* non-crystalline Ga–Ge–Te–S (15 at.% Ga, 8 at.% Ge, 40 at.% Te and 37 at.% S): ML-r2SCAN+rVV10 (remark: a learned potential made the glass) Young's modulus 24.1 GPa
* amorphous Sc58Cu19B12Zr11 oxynitride with 50% N: ML-r2SCAN+rVV10 (remark: a learned potential made the glass) Young's modulus 128 GPa
* non-crystalline InHfOx (In:Hf = 97:3): ML-r2SCAN+rVV10 (remark: a learned potential made the glass) Young's modulus 110 GPa
* a-Zr–W (79 at.% Zr and 21 at.% W): ML-DFT (r2SCAN) (remark: a learned potential made the glass; the modulus is about 15% above a fully relaxed glass's) Young's modulus 74 GPa
* amorphous Zn57Al43 oxide: ML-r2SCAN+rVV10 (remark: a learned potential made the glass) Young's modulus 107 GPa
* non-crystalline Sn0.65In0.2Al0.15Ox: ML-r2SCAN+rVV10 (remark: a learned potential made the glass) Young's modulus 130 GPa
* a-Co–Ta–Ga–Si (78 at.% Co, 9 at.% Ta, 4 at.% Ga and 9 at.% Si): ML-DFT (r2SCAN) (remark: a learned potential made the glass; the modulus is about 15% above a fully relaxed glass's) Young's modulus 165 GPa
* non-crystalline indium zirconium oxynitride (In0.98Zr0.02O0.885N0.417): ML-r2SCAN+rVV10 (remark: a learned potential made the glass) Young's modulus 106 GPa
* non-crystalline B–P–Te (11 at.% B, 36 at.% P and 53 at.% Te): ML-r2SCAN+rVV10 (remark: a learned potential made the glass) Young's modulus 22.9 GPa
* amorphous Si91Sc9 oxide: ML-r2SCAN+rVV10 (remark: a learned potential made the glass) Young's modulus 66 GPa
* non-crystalline Hf0.64Nb0.36Ox: ML-r2SCAN+rVV10 (remark: a learned potential made the glass) Young's modulus 120 GPa
* non-crystalline Ti0.55Ta0.23Si0.22Ox: ML-r2SCAN+rVV10 (remark: a learned potential made the glass) Young's modulus 93 GPa
* a-Zn–Ti–Si (59 at.% Zn, 28 at.% Ti and 13 at.% Si): ML-DFT (r2SCAN) (remark: a learned potential made the glass; the modulus is about 15% above a fully relaxed glass's) Young's modulus 107 GPa
* non-crystalline Nb0.75In0.25Ox: ML-r2SCAN+rVV10 (remark: a learned potential made the glass) Young's modulus 75 GPa
* non-crystalline Ge–As–Te–Se (11 at.% Ge, 31 at.% As, 27 at.% Te and 31 at.% Se): ML-r2SCAN+rVV10 (remark: a learned potential made the glass) Young's modulus 17.6 GPa
* non-crystalline scandium hafnium oxynitride (Sc0.57Hf0.43O0.753N0.641): ML-r2SCAN+rVV10 (remark: a learned potential made the glass) Young's modulus 153 GPa